Hf4TiCrN4 (No. 12)
functional: ML-DFT (r2SCAN)
bulk modulus: 225 GPa

Mg2In8Sn(001) slab (No. 123)
functional: ML-DFT (r2SCAN)
surface energy: 0.39 J/m2

Na2ReF7 (C2/c)
functional: ML-DFT (r2SCAN)
estimated band gap: 2.08 eV

amorphous Te23Ga9Ge9Se59
functional: ML-r2SCAN+rVV10
remark: a learned potential made the glass
density: 4.75 g/cm³